Estimates, from a fitted model

Columns: ML-estimated lattice constant c [angstroms]; ML-estimated enthalpy of formation [eV atom⁻¹]; ML-estimated total thermal conductivity [W/(m K)]; ML-estimated Debye temperature [kelvin]; ML-estimated bulk modulus [GPa]
Cr9 Pd2 Tb1 (P63/mmc, No. 194), 8.25 -0.02 4.72 388 160
Pt5Si0.1P0.9B2 (I4/mcm, No. 140), 8.14 -0.33 12.8 222 238
Ba2 Cu1 N2 (I4/mmm, No. 139), 11.01 -0.56 1.84 229 51
Ag1 Li1 O1 (I-4m2, No. 119), 4.644 -1.1 3.09 271 61
Gd2Re1.5Pt1.5Si5 (P4/mnc, No. 128), 6.57 -0.80 4.51 332 161
BaFCl0.7Br0.3 (P4/nmm, No. 129), 8.10 -3.6 1.55 241 45.0
Cs1.63Na0.37SnCu3F12 (R-3m, No. 166), 16.70 -2.4 1.47 252 30.3
Al7 Cu3 Sc3 Si5 (P63/mmc, No. 194), 10.79 -0.44 23.9 521 101
Cd3 Ni3 O14 P2 W1 (P321, No. 150), 6.07 -1.9 1.99 393 121
Ce4Mn2Bi5 (P-3m1), 7.91 -0.8 1.49 158 48.1
Br6 Eu4 S1 (P63mc, No. 186), 7.09 -2.4 0.86 172 31.7
B12 H12 I1 Na3 (R-3m, No. 166), 11.76 -0.39 2.18 382 25.0
Cl3 Eu3 Mo1 O6 (P63/m, No. 176), 6.06 -2.9 2.34 303 88
Bi3 Ga1 Ni1 S7 (P63, No. 173), 10.10 -0.47 0.76 218 45.1
PrAl0.69Ru0.31LaO (P4/nmm, No. 129), 11.82 -1.7 4.38 254 79
RbSnSb (P63mc), 12.97 -0.39 1.24 171 24.5